Machine-learning estimates, not calculations

The Cd(La)–P(La) center in hexagonal La2O3 was studied in surrogate HSE06 (remark: shallow levels aren't counted), where its (2+/+) level relative to the valence band maximum equals 0.68 eV.
The Te(O)–W(Hf) center in HfZrO4 in Pc, monoclinic (ordered alloy structure) was studied in ML-estimated HSE06 (remark: shallow levels aren't counted), where its (+/0) level relative to the valence band maximum equals 3.47 eV.
The C(Cu)–Si(Cu) center in Cu2O in Pn-3m, cubic was studied in estimated HSE06 (remark: shallow levels aren't counted), where its (2+/+) level relative to the valence band maximum equals 0.59 eV.
Within ML-estimated HSE06, the F(N)–Na(B) center in h-BN in P6_3/mmc, hexagonal (remark: shallow levels aren't counted) is found to have a (−/2−) level relative to the valence band maximum of 4.93 eV.
Within estimated HSE06, the Mg(Ti)–S(O) center in rutile (TiO2) (remark: shallow levels aren't counted) is found to have a (6+/4+) level relative to the valence band maximum of 0.69 eV.
Within ML-HSE06, the Ta(Si)–Ti(Si) center in sinoite (Si2N2O) (remark: shallow levels aren't counted) is found to have a (2−/3−) level relative to the valence band maximum of 6.51 eV.
Within surrogate HSE06, Hf on Al's site next to Lu on Al's site in theta-Al2O3 in C2/m (remark: shallow levels aren't counted) is found to have a (+/0) level relative to the valence band maximum of 5.4 eV.
Ti on Ga's site next to W on Ga's site in β-Ga2O3 in C2/m was studied in surrogate HSE06 (remark: shallow levels aren't counted), where its (2+/+) level relative to the valence band maximum equals 3.17 eV.